Estimates for ideal, clean interfaces

At the ML-r²SCAN+rVV10 level, tetragonal Ta₂B(001) on monoclinic LaTaO₄(100) (remark: this method failed a lab check: work of separation) shows a separation work of 1.26 J/m^2.

According to ML-r²SCAN+rVV10, tetragonal Zr₂Si(101) on cubic ThGe(100) has a separation work of 2.32 J/m^2.

At the ML-r²SCAN+rVV10 level, tetragonal NbGa₃(001) on hexagonal Ti₃SiC₂(0001) shows a separation work of 4.31 J/m^2.

According to ML-r²SCAN+rVV10, rhombohedral RbLaS₂(10-14) on rhombohedral KSmS₂(10-14) has a separation work of 0.97 J/m^2.

At the ML-r²SCAN+rVV10 level, cubic Ar(110) on cubic Na₂Te(110) shows a separation work of 0.1 J/m^2.

At the ML-r²SCAN+rVV10 level, tetragonal NbP(103) on tetragonal WSi₂(001) shows a separation work of 2.58 J/m^2.

According to ML-r²SCAN+rVV10, tetragonal SrWO₄(112) on cubic BN(110) has a separation work of 1.08 J/m^2.

At the ML-r²SCAN+rVV10 level, Sr(001) on an YB₆(111) substrate (remark: this method has passed no lab check, and failed one on pairs that react) shows an ideal work of separation (W_sep) of 1.25 J/m^2.